# Output of a DFT surrogate for real and hypothetical materials (not calculations)

Compound & Space group & System & Method & Remark & Ionization potential (IP) [eV] \\
\hline
BaB$_2$O$_4$ (barium metaborate) & C2/c, #15 & (22$\bar{1}$) slab & ML-r²SCAN+rVV10 & - & 5.88 \\
Al$_5$O$_{12}$Sc$_3$(230) & P2$_1$/m, #11 & - & ML-DFT-r2SCAN & - & 6.69 \\
BaGaO$_5$Ta(100) & C2/c, #15 & - & ML-DFT-r2SCAN & - & 5.88 \\
AsSe$_3$Y(001) & P2$_1$/c, #14 & - & ML-r²SCAN+D4 & - & 5.63 \\
CsNbBAsO6 & Pna21 & (100) surface & ML-DFT-r2SCAN & - & 5.41 \\
Na2SiP2 & Ibam & (011) surface & ML-DFT-r2SCAN & - & 3.81 \\
Co$_4$O$_5$V(100) & C2/m, #12 & - & ML-r²SCAN+U & - & 3.87 \\
O$_{12}$PaSc$_3$Ta$_2$(111) & C2/c, #15 & - & ML-DFT-r2SCAN & - & 7.08 \\
Hf$_7$N$_2$O$_{11}$(1$\bar{3}$1) & P1, #1 & - & ML-DFT-r2SCAN & - & 6.04 \\
Ca2Ga3Sn2Se3I11 & P21/c & (100) surface & ML-r²SCAN+D4 & - & 6.20 \\
ordered ZnTe$_{0.5}$Se$_{0.5}$(110) & I$\bar{4}$2d, #122 & - & ML-r²SCAN+rVV10 & - & 5.68 \\
Ca$_3$La$_2$O$_{11}$Sr$_3$Ti(11$\bar{1}$) & P$\bar{1}$, #2 & - & ML-r²SCAN+rVV10 & - & 4.25 \\
zircon-type terbium orthovanadate(001) & - & - & ML-DFT-r2SCAN & 4f levels left out & 7.51 \\
Al$_3$CaN$_4$Na(121) & I4$_1$/a, #88 & - & ML-DFT-r2SCAN & - & 3.40 \\
C$_2$H$_4$N$_2$O$_4$(001) & P$\bar{1}$, #2 & - & ML-r²SCAN+rVV10 & - & 6.77 \\
Ba$_5$OSe$_4$(130) & I4, #79 & - & ML-DFT-r2SCAN & - & 4.13 \\
AgBaLuTe$_3$(11$\bar{1}$) & P2$_1$/m, #11 & - & ML-r²SCAN+rVV10 & - & 4.70 \\
LaSSe(100) & P2$_1$/c, #14 & - & ML-DFT-r2SCAN & - & 5.40 \\
orthorhombic bismuth chromite(100) & - & - & ML-DFT-r2SCAN & - & 4.94 \\
C9H4MnN2O4 & P21/c & (110) surface & ML-r²SCAN+rVV10 & - & 4.93 \\
Cl$_4$GaHg(001) & Pnma, #62 & - & ML-DFT-r2SCAN & - & 7.80 \\
K2TbReO6 & Fm-3m & (100) surface & ML-DFT-r2SCAN & 4f levels left out & 4.29 \\
CGaO3 & Ibca & (111) surface & ML-DFT-r2SCAN & - & 7.10 \\
NiOSeSr(10$\bar{1}$0) & P6$_3$mc, #186 & - & ML-r²SCAN+rVV10 & - & 4.57 \\
ordered Ba$_3$Sb$_{0.5}$P$_{1.5}$(100) & I$\bar{4}$2d, #122 & - & ML-r²SCAN+rVV10 & - & 2.77 \\
Be$_3$MgSe$_4$(230) & Pmn2$_1$, #31 & - & ML-r²SCAN+rVV10 & - & 6.37 \\
Br$_3$GaO$_9$(10$\bar{1}$0) & P6$_3$, #173 & - & ML-DFT-r2SCAN & - & 8.13 \\
GdAlO$_3$ (gadolinium orthoaluminate) & R3c, #161 & (11$\bar{2}$0) slab & ML-r²SCAN+rVV10 & - & 6.63 \\
CsTl3Sn4O6 & P21 & (100) surface & ML-DFT-r2SCAN & - & 4.26 \\
I$_2$Mn$_2$Te(0001) & R$\bar{3}$m, #166 & - & ML-DFT-r2SCAN & - & 5.45 \\
Ag$_3$P$_6$Pt$_3$Sn$_2$(110) & I$\bar{4}$3m, #217 & - & ML-r²SCAN+rVV10 & - & 5.09 \\
orthorhombic dirubidium molybdate(013) & Pnma, #62 & - & ML-DFT-r2SCAN & - & 6.32 \\